Surrogate-model predictions

Calculations on the Rh(100) [Fm-3m]/MgPd(110) [Pm-3m] interface with estimated r²SCAN+rVV10 yield a separation work of 3.9 J/m².
With estimated r²SCAN+rVV10, we obtain for the interface between CuAu(101) and Y₂SiO₅(−111) (X2 oxyorthosilicate type) (remark: this method failed a lab check: a work of adhesion's change between two substrates) an ideal work of separation (W_sep) of 1 J/m².
Calculations on the Ir₃Si(101) [I4/mcm]/AlN(11-20) [P6₃mc] interface with estimated r²SCAN+rVV10 (remark: this method failed a lab check: work of separation) yield a separation work of 2.9 J/m².
With estimated r²SCAN+rVV10, we obtain for Cmce P(010) on R-3m CdCN2(01-12) a separation work of 0.4 J/m².
Calculations on Fm-3m Li2S(111) on Cmcm La3TaO7(110) with estimated r²SCAN+rVV10 yield a separation work of 1.5 J/m².
Calculations on Cmcm TiSi2(021) on P6/mmm YB2(10-11) with estimated r²SCAN+rVV10 yield a separation work of 2.4 J/m².
Calculations on Pm-3m LaMg(100) on P-3m1 Ni2In3(01-11) with estimated r²SCAN+rVV10 yield a separation work of 2.3 J/m².
Calculations on the Co₂FeAl(100) [Fm-3m]/RuTe₂(100) [Pa-3] interface with estimated r²SCAN+rVV10 (remark: this method failed a lab check: work of separation) yield a separation work of 2.2 J/m².
With estimated r²SCAN+rVV10, we obtain for Fm-3m Al(111) on P63/mmc AgCoO2(0001) (remark: this method failed a lab check: work of separation) a separation work of 2.3 J/m².
Calculations on the Ag(111) [Fm-3m]/MgCu₂(111) [Fd-3m] interface with estimated r²SCAN+rVV10 yield a separation work of 2.7 J/m².
Calculations on the PbTiO₃(100) [Pm-3m]/MnSe(100) [Fm-3m] interface with estimated r²SCAN+rVV10 yield a separation work of 1.3 J/m².
Calculations on the PdSb₂(100) [Pa-3]/Co₂AlSi₂(11-20) [P-3m1] interface with estimated r²SCAN+rVV10 yield a separation work of 1.7 J/m².
Calculations on P63/mmc Lu(0001) on Imm2 Cu2GeTe3(101) with estimated r²SCAN+rVV10 yield a separation work of 2.4 J/m².
With estimated r²SCAN+rVV10, we obtain for the Ir₃Si(110) [I4/mcm]/Pt₂Si(101) [I4/mmm] interface a separation work of 3.7 J/m².
Calculations on the W(100) [Im-3m]/IrO₂(100) [P4₂/mnm] interface with estimated r²SCAN+rVV10 yield a separation work of 5.4 J/m².
Calculations on the V₃Si(110) [Pm-3n]/Cr₃C(010) [Pnma] interface with estimated r²SCAN+rVV10 yield a separation work of 5.9 J/m².